# ML estimates for materials that may not exist (not first-principles results)

| crystal | space group | theory | result |
|---|---|---|---|
| Mg3FeRhO6 | R3m | ML-r2SCAN | effective mass of conduction electrons within the a–b plane 8.3 m0 |
| La15B7Mo2S32 | No. 17 | ML-r²SCAN+rVV10 shifted to the HSE06 gap | ideal solar conversion efficiency of a 0.5 micron thick PV cell without phonon-assisted absorption 21.6 % |
| tetragonal MgSiAs2(001)/cubic AgCl(100) interface, lattice match 2 | - | ML-r²SCAN+rVV10 | interfacial dipole energy 0.32 eV |
| Rb2SiOS2 | No. 12 | ML-r²SCAN+rVV10 | estimated change in the smallest direct energy gap per unit volumetric strain -3.43 eV |
| Ti2C7 | Pbam | ML-r2SCAN | mean sound speed 6.51 km s⁻¹ |
| UHg2 | No. 129 | ML-r2SCAN | D(E_F) 0.61 per eV per atom |
| MnHfF6 | No. 225 | ML-r²SCAN+U | estimated change in the smallest direct energy gap per unit volumetric strain 5.89 eV |
| ZnHf4N2S | No. 187 | ML-r2SCAN | total DOS at the Fermi energy calculated with SOC 0.285 per eV per atom |